Machine-learning estimates for known or invented materials (not simulated directly)

Calculations on RuNb₅Ta₆ (R3̄) with ML-r2SCAN yield a formation energy from the elements of -0.10 eV per atom. Calculations on Zn₂Ta₂Bi (P3̄m1) with ML-r2SCAN+rVV10 yield a B_0 of 96 GPa. With ML-r2SCAN on a learned potential's paths, we obtain for interstitial tin diffusion in Sn₂Nb (I4/mcm) (path: the easiest) a migration barrier of 0.13 eV. Calculations on the BeZn₃Se₄(100) surface (P4̄3m) with ML-r2SCAN+rVV10 yield a surface energy σ of 0.76 J m⁻². Calculations on a neutral palladium-site vacancy in AuPdCa (P6̄2m) (Pd-rich growth conditions) with ML-r2SCAN yield a formation energy of 0.90 eV. With ML-HSE06+SOC, we obtain for the Al₀.₁₂₅Ga₀.₈₇₅As/Zn₀.₁₂₅Mg₀.₈₇₅S interface on a (001) GaAs substrate (remark: this method failed a lab check) a VBM of the first layer relative to the second layer of 2.36 eV. Calculations on Pd₄Sn₉Ag₃ (P6/mmm) with ML-r2SCAN yield a formation energy from the elements of -0.14 eV per atom. Calculations on a gold-on-boron antisite defect in GaAu₂BS₄ (I4̄) with ML-r2SCAN+rVV10 with HSE06 band edges (remark: further charges may be stable) yield a (0/+) thermodynamic transition level above the valence band edge of 0.28 eV. Calculations on Sr₅Sb₂Te₂ (Cmce) with ML-r2SCAN+rVV10 yield a hole effective mass m_h* of 0.56 m₀. With ML-r2SCAN+U, we obtain for NiMgY₂O₆ (R3̄) (remark: without LO-TO splitting) a maximum zone-center phonon frequency (no LO-TO splitting) of 690 cm⁻¹. With ML-r2SCAN, we obtain for Ag₂Sr₅ (C2/c) a plasma energy of 2.18 eV. With ML-r2SCAN+rVV10, we obtain for Al (001) deposited on IrO₂ (110) (remark: this method failed a lab check) an interfacial work of separation of 3.93 J m⁻².